At the ML-r2SCAN+U level, orthorhombic W<sub>2</sub>Pd<sub>3</sub>Ni<sub>4</sub>Ra<sub>6</sub>O<sub>22</sub> in Cmc2<sub>1</sub> shows an electron band mass of 3.9 m0.

At the ML-r2SCAN+rVV10 level, trigonal Ag<sub>2</sub>N<sub>2</sub>H<sub>18</sub>O<sub>12</sub> in P-3m1 shows an electron band mass of 3.7 m0.